Estimates, from a fitted model

# ML-estimated static dielectric constant; ML-estimated E_g [electronvolts]; ML-estimated Debye θ [K]; ML-estimated polycrystalline bulk modulus [gigapascals]; ML-estimated total thermal conductivity [W/(m K)]
GdLuS3: 19.7 2.30 264 79 1.31
CrCoO<sub>3</sub>: 14.2 1.30 534 173 5.4
Sr<sub>0.9</sub>Co<sub>0.1</sub>O: 14.4 3.29 400 98 2.23
PbSn<sub>0.33</sub>Ti<sub>0.67</sub>O<sub>3</sub>: 502 3.53 305 92 1.67
Ca<sub>5</sub>Ta<sub>4</sub>O<sub>15</sub>: 36.4 4.47 449 141 1.84
LaMoO<sub>3</sub>: 21.3 1.22 421 164 4.98
K<sub>3</sub>V<sub>2</sub>FeO<sub>8</sub>: 10.9 1.89 365 53 2.15
Na0.94Ti0.34Ni0.66O2: 14.1 2.28 533 127 3.38